# Surrogate-model predictions for possibly hypothetical materials (not calculations)

| compound | space group | system | theory | result |
|---|---|---|---|---|
| (110)-oriented BiMnCd2 surface | Cmcm | - | ML-r²SCAN | work function 4.2 eV |
| (213)-oriented Rb2TiMoN4 surface | I-4 | - | ML-r²SCAN | E_surf 1.2 J m⁻² |
| Li2Ba6NF11 | P-3m1 | (10-13) surface, from the bulk band edges | ML-r²SCAN | ionisation energy 2.6 eV |
| HfTa2Sn3 | P212121 | - | ML-r²SCAN | room-temperature resistivity 48 μΩ·cm |